ML estimates for possibly hypothetical materials.

| Crystal | Symmetry | System | Theory | Remark | Result |
|---|---|---|---|---|---|
| rubidium hexachloroplatinate (Rb₂PtCl₆) | Fm3̄m | barium dopant on a rubidium site, at the defect's most favorable μ limit | ML-r²SCAN+rVV10 with HSE06 band edges | further charges may be stable | E_form (E_F at midgap) -0.1 eV |
| BiTeSe | C2/m | Te on Bi's site, in the growth that favours it most | ML-r²SCAN with HSE06 band edges | further charges may be stable | E_form (E_F at midgap) 0.6 eV |
| ZrGeTe₄ | Cmc2₁ | arsenic dopant on a tellurium site, at the defect's most favorable μ limit | ML-r²SCAN+rVV10 with HSE06 band edges | further charges may be stable | E_form (E_F at midgap) 0.4 eV |
| wurtzstannite copper zinc silicon selenide | - | antimony dopant on a silicon site, at the defect's most favorable μ limit | ML-r²SCAN with HSE06 band edges | further charges may be stable | E_form (E_F at midgap) 1.4 eV |
| InP | P63mc | Cr on In's site, in the growth that favours it most | ML-r²SCAN+rVV10 with HSE06 band edges | further charges may be stable | E_form (E_F at midgap) 1.6 eV |
| stibiocolumbite (NbSbO₄) | - | cobalt dopant on a niobium site, at the defect's most favorable μ limit | ML-r²SCAN with HSE06 band edges | further charges may be stable | E_form (E_F at midgap) 0.9 eV |
| CdIn2GeAs4 | I-42m | Cd on In's site, in the growth that favours it most | ML-r²SCAN+rVV10 with HSE06 band edges | further charges may be stable | E_form (E_F at midgap) 0.4 eV |
| Cd₂Ge₂As₃P | C2 | indium dopant on a cadmium site, at the defect's most favorable μ limit | ML-r²SCAN+rVV10 with HSE06 band edges | further charges may be stable | E_form (E_F at midgap) 0.2 eV |
| BiSiTe₃ | P3̄1m | fluorine dopant on a tellurium site, at the defect's most favorable μ limit | ML-r²SCAN+rVV10 with HSE06 band edges | further charges may be stable | E_form (E_F at midgap) 1.4 eV |
| ZnBe₄Te₅ | R3m | interstitial hydrogen atom | an ML model of the study of a defect (r²SCAN, against HSE06's band edges) | further charges may be stable | E_form (mid-gap Fermi level, growth conditions favoring the defect) 1.5 eV |
| carbon subsulfide (C₃S₂) | Cmce | boron dopant on a carbon site | an ML model of the study of a defect (r²SCAN+rVV10, against HSE06's band edges) | further charges may be stable | E_form (mid-gap Fermi level, growth conditions favoring the defect) 1.1 eV |
| bismuth disulfide (BiS₂) | C2/m | lead dopant on a sulfur site, at the defect's most favorable μ limit | ML-r²SCAN+rVV10 with HSE06 band edges | further charges may be stable | E_form (E_F at midgap) 2.3 eV |
| Be₃B₁₃N₁₅ | R3m | nitrogen-on-boron antisite defect, at the defect's most favorable μ limit | ML-r²SCAN with HSE06 band edges | further charges may be stable | E_form (E_F at midgap) 6.9 eV |
| Zn8Se7S | F-43m | Sm on Zn's site | an ML model of the study of a defect (r²SCAN, against HSE06's band edges, with one trapped carrier's self-interaction removed) | further charges may be stable | E_form (mid-gap Fermi level, growth conditions favoring the defect) 1.2 eV |
| barium ruthenate (BaRuO₃) | P321 | fluorine dopant on an oxygen site, at the defect's most favorable μ limit | ML-r²SCAN with HSE06 band edges | further charges may be stable | E_form (E_F at midgap) 1.1 eV |